- La5Sb4As in I4/mmm: ML-r2SCAN+rVV10 estimated bandgap 0.00 eV
- NaCo2PS4 in Cm, (111) surface: ML-r2SCAN meta-GGA ionisation energy 4.85 eV
- dolomite-type MgSnB2O6: ML-r2SCAN meta-GGA high-frequency relative permittivity 3.16
- BL HfS2: ML-r2SCAN+rVV10 (remark: this method failed a lab check) interfacial work of separation 0.273 J/m^2